Machine-learning estimates, not calculations

According to estimated r2SCAN+rVV10, the TiO(001)/RuO2(100) interface has a work of separation of 5 J/m^2.

According to estimated r2SCAN+rVV10, the TiW(100) [bcc (100)]/CuAu(001) interface has a work of separation of 4.2 J/m^2.

According to estimated r2SCAN+rVV10, the TaB(010)/LiF(100) interface (remark: this method failed a lab check: work of separation) has a work of separation of 0.6 J/m^2.

According to estimated r2SCAN+rVV10, the Ta(110)/PdGe(011) interface has a work of separation of 3.5 J/m^2.

At the estimated r2SCAN+rVV10 level, the Zr(10-10)/SiSe2(110) interface (remark: this method failed a lab check: work of separation) shows a work of separation of 2.6 J/m^2.

At the estimated r2SCAN+rVV10 level, the Cu2GeTe3(121)/ZrS(001) interface shows a work of separation of 0.7 J/m^2.

According to estimated r2SCAN+rVV10, the WC(10-10)/Pd(111) interface has a work of separation of 4.3 J/m^2.

According to estimated r2SCAN+rVV10, the NbIr(101)/CaBr2(110) interface (remark: this method failed a lab check: work of separation) has a work of separation of 0.7 J/m^2.

According to estimated r2SCAN+rVV10, the HfC(100)/SrTiO3(110) interface (remark: this method failed a lab check: work of separation) has a work of separation of 1.6 J/m^2.

According to estimated r2SCAN+rVV10, I4/mcm Mo2B(211) on Pm-3m LaPd3(100) has a work of separation of 4 J/m^2.

According to estimated r2SCAN+rVV10, the LuS(100)/Li3N(10-10) interface (remark: this method failed a lab check: work of separation) has a work of separation of 1.4 J/m^2.

According to estimated r2SCAN+rVV10, Pm-3m FeRh(110) on P21 Te2O5(100) (remark: this method failed a lab check: work of separation) has a work of separation of 2.9 J/m^2.

At the estimated r2SCAN+rVV10 level, the SrMg(100)/CoGa3(001) interface shows a work of separation of 2.5 J/m^2.

At the estimated r2SCAN+rVV10 level, the CoS2(100)/MgSe(100) interface (remark: this method failed a lab check: work of separation) shows a work of separation of 0.6 J/m^2.

At the estimated r2SCAN+rVV10 level, the Ag3Sn(100)/B6P(0001) interface (remark: this method failed a lab check: work of separation) shows a work of separation of 2.5 J/m^2.

At the estimated r2SCAN+rVV10 level, the β-silicon nitride-type Si3N4(10−10)/Cd(0001) interface (remark: this method failed its lab check) shows a work of separation of 0.8 J/m^2.

At the estimated r2SCAN+rVV10 level, the NiGe(001)/CrB4(001) interface shows a work of separation of 3.1 J/m^2.

At the estimated r2SCAN+rVV10 level, the Al(100)/TaS2(0001) interface shows a work of separation of 1.3 J/m^2.

According to estimated r2SCAN+rVV10, Pnma PdGe(111) on P-3m1 MgBr2(0001) (remark: this method failed a lab check: work of separation) has a work of separation of 0.4 J/m^2.

At the estimated r2SCAN+rVV10 level, the YSi(111)/In(001) interface shows a work of separation of 1.4 J/m^2.

According to estimated r2SCAN+rVV10, the PaIr3(100)/CaAg(001) interface has a work of separation of 3.3 J/m^2.

At the estimated r2SCAN+rVV10 level, the Zr2Se(100)/NaAlF4(010) interface (remark: this method failed a lab check: work of separation) shows a work of separation of 0.3 J/m^2.

According to estimated r2SCAN+rVV10, the ScRh3(100)/Pt2Si(112) interface has a work of separation of 3.9 J/m^2.

At the estimated r2SCAN+rVV10 level, Fm-3m LaMg3(100) on Pnma SrCO3(101) (remark: this method failed a lab check: work of separation) shows a work of separation of 1 J/m^2.

According to estimated r2SCAN+rVV10, the LiTl(110)/Zr(10-11) interface has a work of separation of 2.1 J/m^2.

At the estimated r2SCAN+rVV10 level, the HfB2(10-11)/KBr(100) interface (remark: this method failed a lab check: work of separation) shows a work of separation of 0.7 J/m^2.

According to estimated r2SCAN+rVV10, the ZnSb(100)/BaMoO4(001) interface has a work of separation of 0.2 J/m^2.

According to estimated r2SCAN+rVV10, the TiSi(110)/ZrSiS(001) interface has a work of separation of 1 J/m^2.

According to estimated r2SCAN+rVV10, the ZrB2(10-11)/PbSe(100) interface (remark: this method failed a lab check: work of separation) has a work of separation of 1.6 J/m^2.

At the estimated r2SCAN+rVV10 level, Fm-3m CsF(100) on F-43m BeS(100) shows a work of separation of 1 J/m^2.

According to estimated r2SCAN+rVV10, the LaSb(100)/NbGa3(112) interface has a work of separation of 1.5 J/m^2.

At the estimated r2SCAN+rVV10 level, the V(100)/SrS2(100) interface (remark: this method failed a lab check: work of separation) shows a work of separation of 3.8 J/m^2.